Task: estimate the ML-r2SCAN meta-GGA result for Y3NbFe8 (R3m).
Answer: plasma frequency 2.67 eV

Q: What does ML-r2SCAN, from the Fermi surface give for tetragonal Au4Ti2Pr (I4/mmm)?
A: The mean plasma frequency is 2.87 eV.

Q: What does ML-r2SCAN meta-GGA give for Al2Ge (P21/m)?
A: The plasma frequency is 7.60 eV.

Task: estimate the ML-r2SCAN meta-GGA result for Hg3In12Ge (P4/mmm).
Answer: plasma frequency 7.51 eV

Q: What does ML-r2SCAN+rVV10 give for Ca6YCuRh2 (P2/m)?
A: The plasma frequency is 2.43 eV.

Task: estimate the ML-r2SCAN meta-GGA result for monoclinic Sn4Au3 (C2/m).
Answer: plasma frequency 6.13 eV

Q: What does ML-r2SCAN meta-GGA give for ScAu3Ga (Pnma)?
A: The plasma frequency is 3.93 eV.

Task: estimate the ML-r2SCAN meta-GGA result for orthorhombic In5Cu7Zr (Imm2).
Answer: plasma frequency 4.17 eV

Q: What does ML-r2SCAN meta-GGA give for ISr2CaCu2O7 (P4/mmm)?
A: The plasma frequency is 2.36 eV.

Q: What does ML-r2SCAN meta-GGA give for orthorhombic Rh3Au (Cmmm)?
A: The plasma frequency is 7.27 eV.

Task: estimate the ML-r2SCAN meta-GGA result for orthorhombic Ga4Fe3Sc2 (Fmmm).
Answer: plasma frequency 3.68 eV

Q: What does ML-r2SCAN meta-GGA give for orthorhombic Cu9Mg2La3 (Immm)?
A: The plasma frequency is 3.51 eV.